Estimated by a model fitted to DFT

When Fe on Hf's site next to In on Hf's site in polar orthorhombic HfO2 (Pca21) is calculated with surrogate HSE06, the binding energy for E_F pinned at the host's own trapped hole's level is 0.17 eV.
When a single N atom replacing Si and As occupying one Si site on neighbouring sites in 4H-SiC is calculated with surrogate HSE06, the binding energy with the Fermi level at the conduction band's bottom is 0.89 eV.
When a single Cl atom replacing O next to In at a site normally held by Zn in wurtzite ZnO is calculated with ML-estimated HSE06, the binding energy (positive if they attract) (between neutral defects) is -0.79 eV.
When a complex of a Nb atom occupying a Ga site and Sn at a Ga site in wurtzite GaN is calculated with estimated HSE06, the complex binding energy, Nb_Ga(+2) + Sn_Ga(+1) → Nb_Ga–Sn_Ga(+3) is -0.86 eV.